Estimated by a model fitted to DFT

rutile GeO2 (P42/mnm), interstitial Cr next to interstitial Fe / estimated hybrid DFT (HSE06) / E_b (isolated defects minus complex) for (Cr_i–Fe_i)²⁺ from Cr_i⁺ + Fe_i⁺ 0.42 eV
HfO2 (Pca2_1, orthorhombic), sodium–copper defect pair (Na_i–Cu_i) / ML-hybrid DFT (HSE06) / E_b (isolated defects minus complex) for (Cu_i–Na_i)⁴⁺ from Cu_i³⁺ + Na_i⁺ -0.3 eV
2H-WS2, vacancy–phosphorus defect pair (V_S–P_S) / surrogate hybrid DFT (HSE06) / E_b (isolated defects minus complex) for E_F = E_v + E_g/2 0.05 eV
diamond cubic Si (Fd-3m), N on Si's site next to interstitial Cu / ML-estimated hybrid DFT (HSE06) / E_b (isolated defects minus complex) for neutral defects 1.62 eV
alpha-quartz SiO2, zinc–aluminum defect pair (Zn_Si–Al_Si) / ML-predicted hybrid DFT (HSE06) / E_b (isolated defects minus complex) for (Al_Si–Zn_Si)⁻ from Al_Si⁻ + Zn_Si⁰ 0.81 eV
rutile TiO2 (P42/mnm), Be on Ti's site next to Y on Ti's site / surrogate hybrid DFT (HSE06) / E_b (isolated defects minus complex) for neutral defects 0.91 eV
HfZrO4 (Pc, monoclinic), cobalt–vacancy defect pair (Co_i–V_O), an ordered alloy / estimated hybrid DFT (HSE06) (remark: shallow levels aren't counted) / (+/3+) level relative to the valence band maximum 3.48 eV
zinc-blende InP (F-43m), Mg on In's site next to interstitial O / ML-estimated hybrid DFT (HSE06) / E_b (isolated defects minus complex) for E_F = E_v + E_g/2 0.32 eV
alpha-GaN, tin–lithium defect pair (Sn_Ga–Li_Ga) / surrogate hybrid DFT (HSE06) (remark: shallow levels aren't counted) / (0/+) level relative to the valence band maximum 0.22 eV
zircon-type HfSiO4 (I4_1/amd, tetragonal), vanadium diffusing interstitially, q = +5 / surrogate DFT (r2SCAN) / migration barrier 1.25 eV
4H-SiC (P63mc), B on C's site next to Lu on C's site / surrogate hybrid DFT (HSE06) / E_b (isolated defects minus complex) for neutral defects 1.96 eV
zinc-blende GaAs, silicon–carbon defect pair (Si_Ga–C_Ga) / estimated hybrid DFT (HSE06) (remark: shallow levels aren't counted) / (0/2+) level relative to the valence band maximum 0.94 eV